Estimated by a model fitted to DFT

zircon-type HfSiO4, complex of N at an interstitial site and Cu substituting for Si at nearest-neighbour separation | surrogate HSE06 | fixed-charge binding energy for Cu_Si(-3) + N_i(-1) → Cu_Si–N_i(-4) -0.9 eV
4H-SiC, Be on Si's site next to Sn on C's site | ML-HSE06 | pair binding energy at total charge +2 3.44 eV
α-quartz SiO2, complex of rhenium replacing a silicon atom and a hydrogen atom at an interstitial site | surrogate HSE06 | pair binding energy at total charge +1 0.82 eV
bulk 2H-MoS2, Ca on Mo's site next to Zr on Mo's site | ML-HSE06 | complex binding energy, Ca_Mo(0) + Zr_Mo(-2) + 2 h⁺ → Ca_Mo–Zr_Mo(0) 0.98 eV
HfZrO4 [Pc], substitutional Mn on the Hf site directly beside substitutional O on the Hf site, an ordered alloy | ML-HSE06 | complex binding energy for total charge -2 0.55 eV
ferroelectric orthorhombic HfO2, Ti on Hf's site next to interstitial H | ML-HSE06 | binding energy at E_F = the conduction band's bottom -0.02 eV
silicon, interstitial K in the first coordination shell of the O interstitial | surrogate HSE06 | binding energy of the neutral pair 0.38 eV
α-Al2O3, interstitial Co beside Sc at an Al site | estimated HSE06 | energy released by the reaction Sc_Al(0) + Co_i(+1) → Sc_Al–Co_i(+1) 0.31 eV
β-Si3N4, 1NN complex of the S_N substitutional defect with the Si-on-N substitution | surrogate HSE06 | binding energy of the pair in charge state 0 0.87 eV
alpha-GaN, As substituting for N and Ta substituting for Ga on neighbouring sites | estimated HSE06 | binding energy of the 0 complex 0.45 eV
wurtzite BeO, Zn_Be-H_i complex | ML-predicted HSE06 | fixed-charge binding energy (q = -1) 0.67 eV
bixbyite Sc2O3, Nb_Sc-Cl_i complex | ML-HSE06 | neutral-state association energy 1.26 eV
monoclinic ZrO2, B on Zr's site next to interstitial O | surrogate HSE06 | Fermi-level-dependent binding energy at the conduction band's bottom 0.23 eV
argutite (GeO2), nearest-neighbor pair of Li in place of one Ge atom and C at an O site | ML-predicted HSE06 | energy released by the reaction C_O(+4) + Li_Ge(0) → C_O–Li_Ge(+4) 6.45 eV
tetragonal SrTiO3, complex of calcium on the titanium site and sodium replacing a strontium atom | ML-estimated HSE06 | binding energy when E_F lies at mid-gap -0.14 eV
wurtzite AlN [P63mc], Mg_Al substitutional defect adjacent to one Fe atom in place of a host Al atom | surrogate HSE06 | binding energy for Fe_Al(+1) + Mg_Al(0) → Fe_Al–Mg_Al(+1) 0.25 eV